{"compound": "InGaAs (In fraction 0.5)/InAlAs (In fraction 0.3125) interface, (001) orientation, at the in-plane lattice constant of InAs₀.₀₆₂₅P₀.₉₃₇₅", "method": "ML-HSE06+SOC", "remark": "this method failed a lab check", "valence band offset of In₀.₅Ga₀.₅As with respect to In₀.₃₁₂₅Al₀.₆₈₇₅As [eV]": 0.3}
{"compound": "Al₀.₃₇₅Ga₀.₆₂₅As₀.₆₈₇₅P₀.₃₁₂₅/SiGe (Ge fraction 0.78125) interface, (110) orientation, at the in-plane lattice constant of Ge", "method": "ML-HSE06+SOC", "remark": "this method failed a lab check", "valence band offset of Al₀.₃₇₅Ga₀.₆₂₅As₀.₆₈₇₅P₀.₃₁₂₅ with respect to Si₀.₂₁₈₇₅Ge₀.₇₈₁₂₅ [eV]": -0.8}
{"compound": "GaAs/In₀.₂₅Al₀.₇₅As₀.₂₅P₀.₇₅ interface, (001) orientation, at the in-plane lattice constant of InP", "method": "ML-HSE06+SOC", "remark": "this method failed a lab check", "valence band offset of GaAs with respect to In₀.₂₅Al₀.₇₅As₀.₂₅P₀.₇₅ [eV]": 0.7}
{"compound": "AlGaAs (Al fraction 0.375)/Al₀.₈₁₂₅Ga₀.₁₈₇₅As₀.₈₁₂₅Sb₀.₁₈₇₅ interface, (110) orientation, at the in-plane lattice constant of Ge", "method": "ML-HSE06+SOC", "remark": "this method failed a lab check", "valence band offset of Al₀.₃₇₅Ga₀.₆₂₅As with respect to Al₀.₈₁₂₅Ga₀.₁₈₇₅As₀.₈₁₂₅Sb₀.₁₈₇₅ [eV]": -0.1}
{"compound": "SiGe (Ge fraction 0.8125)/SiGe (Ge fraction 0.21875) interface, (110) orientation, at the in-plane lattice constant of Al₀.₈₇₅Ga₀.₁₂₅As", "method": "ML-HSE06+SOC", "remark": "this method failed a lab check", "valence band offset of Si₀.₁₈₇₅Ge₀.₈₁₂₅ with respect to Si₀.₇₈₁₂₅Ge₀.₂₁₈₇₅ [eV]": 0.4}
{"compound": "Cd0.0625Mg0.9375Se0.75Te0.25/Hg0.3125Mg0.6875Se on GaSb(001)", "method": "ML-HSE06+SOC", "remark": "this method failed a lab check", "valence band offset of Cd₀.₀₆₂₅Mg₀.₉₃₇₅Se₀.₇₅Te₀.₂₅ with respect to Hg₀.₃₁₂₅Mg₀.₆₈₇₅Se [eV]": 0.0}
{"compound": "InAs0.5P0.5/Al0.8125Ga0.1875As0.75Sb0.25 on In0.25Ga0.75As(001)", "method": "ML-HSE06+SOC", "remark": "this method failed a lab check", "valence band offset of InAs₀.₅P₀.₅ with respect to Al₀.₈₁₂₅Ga₀.₁₈₇₅As₀.₇₅Sb₀.₂₅ [eV]": 0.1}
{"compound": "GaAsSb (Sb fraction 0.8125)/InSb interface, (001) orientation, at the in-plane lattice constant of In₀.₁₂₅Al₀.₈₇₅Sb", "method": "ML-HSE06+SOC", "remark": "this method failed a lab check", "valence band offset of GaAs₀.₁₈₇₅Sb₀.₈₁₂₅ with respect to InSb [eV]": -0.2}
{"compound": "AlP/Al₀.₅Ga₀.₅As₀.₂₅P₀.₇₅ interface, (110) orientation, at the in-plane lattice constant of GaAs", "method": "ML-HSE06+SOC", "remark": "this method failed a lab check", "valence band offset of AlP with respect to Al₀.₅Ga₀.₅As₀.₂₅P₀.₇₅ [eV]": -0.4}
{"compound": "GaAsSb (Sb fraction 0.5625)/AlP interface, (110) orientation, at the in-plane lattice constant of InP", "method": "ML-HSE06+SOC", "remark": "this method failed a lab check", "valence band offset of GaAs₀.₄₃₇₅Sb₀.₅₆₂₅ with respect to AlP [eV]": 1.2}
{"compound": "SiGe (Ge fraction 0.4375)/AlAsP (P fraction 0.0625) interface, (001) orientation, at the in-plane lattice constant of InP", "method": "ML-HSE06+SOC", "remark": "this method failed a lab check", "valence band offset of Si₀.₅₆₂₅Ge₀.₄₃₇₅ with respect to AlAs₀.₉₃₇₅P₀.₀₆₂₅ [eV]": 0.7}
{"compound": "CdTe/ZnMgTe (Zn fraction 0.1875) interface, (110) orientation, at the in-plane lattice constant of InSb", "method": "ML-HSE06+SOC", "remark": "this method failed a lab check", "valence band offset of CdTe with respect to Zn₀.₁₈₇₅Mg₀.₈₁₂₅Te [eV]": 0.5}